Properties predicted by machine learning for known or invented materials.

With ML-r2SCAN meta-GGA, we obtain for Cs3Cu4 (Immm) a predicted E_g of 0.00 eV. Calculations on PtAlSe4 (P2/m) with ML-r²SCAN+rVV10 yield an enthalpy of formation of -0.56 eV/atom.